A fitted model's guesses for known or invented materials (not first-principles results).

Within ML-DFT-r2SCAN, Y3Al3Ga (Cmcm) is found to have an absorptive part of the interband relative permittivity at 2 eV of 15.8.
Within ML-DFT-r2SCAN, orthorhombic CaLa3Zn2 (Pmc2_1) is found to have an absorptive part of the interband relative permittivity at 2 eV of 20.5.